Output of a DFT surrogate for materials that may not exist (not calculations).

According to ML-HSE, V<sub>2</sub>Ca<sub>3</sub>O<sub>8</sub> [C2/c] has an optical permittivity ε<sub>opt</sub> of 3.4. According to ML-HSE, NdKSe<sub>2</sub> [R-3m] has an optical permittivity ε<sub>opt</sub> of 5.0. According to ML-r²SCAN, Ta<sub>6</sub>Ca<sub>3</sub>O<sub>11</sub> [P-3m1] has a high-frequency dielectric constant ε<sub>∞</sub> (r2SCAN) of 6.5. According to ML-r²SCAN, Bi<sub>2</sub>CaO<sub>4</sub> [I4<sub>1</sub>] has an optical permittivity ε<sub>opt</sub> of 4.8. At the ML-r²SCAN level, NbSc<sub>3</sub>Sr<sub>3</sub>Si<sub>2</sub>O<sub>14</sub> [P321] shows a high-frequency dielectric constant ε<sub>∞</sub> (r2SCAN) of 3.5. According to ML-HSE, Al<sub>14</sub>Mg<sub>11</sub>O<sub>32</sub> [C2] has an optical permittivity ε<sub>opt</sub> of 2.8. At the ML-HSE level, TiCs<sub>3</sub>F<sub>7</sub> [P4/mbm] shows an optical permittivity ε<sub>opt</sub> of 2.3. At the ML-HSE level, RhSc<sub>2</sub>K<sub>3</sub>O<sub>6</sub> [C2/m] shows an optical permittivity ε<sub>opt</sub> of 3.8. According to ML-r2SCAN0, Zr<sub>3</sub>Ca<sub>2</sub>O<sub>8</sub> [C2/m] has an optical permittivity ε<sub>opt</sub> of 3.4. At the ML-r²SCAN level, KCoC<sub>2</sub>O<sub>6</sub> [R-3] shows a high-frequency dielectric constant ε<sub>∞</sub> (r2SCAN) of 3.4. According to ML-HSE, VRuCl<sub>6</sub> [P31m] has an optical permittivity ε<sub>opt</sub> of 4.6. At the ML-r²SCAN level, Ba3Li8Sn6O21 [I-4m2] shows an optical permittivity ε<sub>opt</sub> of 3.6. According to ML-r²SCAN, Ga<sub>3</sub>In<sub>4</sub>Al<sub>3</sub>Sb<sub>10</sub> [I-4m2] has a high-frequency dielectric constant ε<sub>∞</sub> (r2SCAN) of 14. According to ML-HSE, Be2GeSiBN5 [C2] has an optical permittivity ε<sub>opt</sub> of 4.6. At the ML-HSE level, TmAl3(FeO3)4 [R32] shows an optical permittivity ε<sub>opt</sub> of 4.5. According to ML-r2SCANh, Sn<sub>3</sub>Zn<sub>6</sub>SrS<sub>13</sub> [P-3m1] has an optical permittivity ε<sub>opt</sub> of 5.8.